Estimates for ideal, clean interfaces

Na2PtO2(010) with a Ta5B6(010) overlayer / ML-estimated r2SCAN+rVV10 (remark: this method failed a lab check: work of separation) / interfacial work of separation 2.02 J/m²
Ta2B(101) with a NbIr(110) overlayer / ML-estimated r2SCAN+rVV10 / interfacial work of separation 5.4 J/m²
baddeleyite-structured HfO2(001) covered by In(101) / ML-estimated r2SCAN+rVV10 (remark: this method failed a lab check: a work of adhesion's change between two substrates) / interfacial work of separation 0.66 J/m²
Ce(111) on TiAl-ended Ti3AlN(001) (antiperovskite structure) / ML-estimated r2SCAN+rVV10 (remark: this method has passed no lab check, and failed one on pairs that react) / interfacial work of separation 2.53 J/m²
C49-structured TiSi2(111) covered by In(101) / ML-estimated r2SCAN+rVV10 (remark: this method has passed no lab check, and failed one on pairs that react) / interfacial work of separation 1.35 J/m²
Cs2O(10-14) with a MoB2(10-11) overlayer / ML-estimated r2SCAN+rVV10 (remark: this method failed a lab check: work of separation) / interfacial work of separation 0.74 J/m²
LiTl(100) with a Ni2Ge(100) overlayer / ML-estimated r2SCAN+rVV10 / interfacial work of separation 1.98 J/m²
AgAlS2(110) with a PtSn(10-10) overlayer / ML-estimated r2SCAN+rVV10 (remark: this method failed a lab check: work of separation) / interfacial work of separation 0.75 J/m²
P4/nmm TaMoN(001) on I4/mmm Ca4P2O(001) / ML-estimated r2SCAN+rVV10 (remark: this method failed a lab check: work of separation) / interfacial work of separation 1.05 J/m²
Te(10-10) with a SnO2(101) overlayer / ML-estimated r2SCAN+rVV10 / interfacial work of separation 0.46 J/m²
BeAl2O4(100) with a SrAg5(10-10) overlayer / ML-estimated r2SCAN+rVV10 (remark: this method failed a lab check: work of separation) / interfacial work of separation 2.6 J/m²
Mg2Si(111) with a VRh3(111) overlayer / ML-estimated r2SCAN+rVV10 (remark: this method failed a lab check: work of separation) / interfacial work of separation 2.62 J/m²